At the ML model of the study of adsorption in HSE06 (starting from r²SCAN's structures) level, Al$_{4}$RhF$_{15}$(11-20) surface (space group R-3c) shows an adsorption energy of CO by HSE06 of -1.94 eV.

At the ML-RPBE level, Pd$_{3}$Pt$_{4}$As$_{8}$Ge$_{6}$(170) surface (space group P2/m) shows an adsorption energy of H by RPBE of -0.17 eV.

According to ML-BEEF-vdW, on RPBE's structures, Zr$_{2}$GaN(0001) surface (space group P6$_{3}$/mmc) has an adsorption energy of N by BEEF-vdW of -2.75 eV.

According to an ML model of the study of adsorption in HSE06 (starting from r²SCAN's structures), the (20-1) surface of ZnP2S6 (space group C2/c) has an adsorption energy of O by HSE06 of 1.76 eV.